Approximate values from a learned model for possibly hypothetical materials (not first-principles results):

Mg8Hg3BeS12(-132) surface (P1, No. 1); ML-r2SCAN; surface formation energy: 0.5 J/m²
HgZrI4(100) surface (C2/c, No. 15); ML-r2SCAN+rVV10; surface formation energy: 0.1 J/m²